Cd on a SiO$_2$ substrate
functional: ML-DFT (r2SCAN)
remark: a learned potential made the glass; this method failed a lab check
effective work function: 3.84 eV

crystalline YTa on a ZrO$_2$ substrate
functional: ML-DFT (r2SCAN)
remark: a learned potential made the glass
unrelaxed work of separation: 4.45 J/m²

CaLu$_6$O$_{18}$SnZn$_6$ (No. 148)
functional: ML-hybrid DFT (HSE06)
electronic permittivity: 3.61

film of Sb (0001) on TeO$_2$ (101)
functional: ML-r2SCAN+rVV10 with HSE06 band edges
electron barrier: 1.66 eV